Estimates only: a machine-learned model predicted what each named method would give, and no value below is a calculation or measurement. Some random noise has been added.

The ML-predicted HSE06 prediction for the neutral complex binding energy of P substituting for S adjacent to In substituting for Mo in monolayer MoS2 is 1.0 eV.
For the nearest-neighbour configuration of interstitial F and the Pt interstitial in BN (F-43m), the defect-pair binding energy (all species neutral, positive for attraction) at the ML-predicted HSE06 level of theory is 5.17 eV.
With exchange and correlation described by ML-predicted HSE06, the binding energy (cost of moving the two defects far apart, all species neutral) for a complex of Sc on the W sublattice and an adsorbed Au atom at nearest-neighbour separation in monolayer WSe2 is about 1.4 eV.
In the case of 3C-SiC with substitutional Br on the C site sitting right next to Be at a site normally held by Si, the binding energy (drop in energy from two distant neutral defects to one neutral pair) from ML-predicted HSE06 is 5.5 eV.
For a single Mn interstitial at the junction of Ca5Au3 and Ge(111) (remark: an idealized interface), the segregation energy (energy change on moving the dopant from inside the semiconductor to its most stable interface site) at the ML-predicted r2SCAN level of theory is about -0.6 eV.
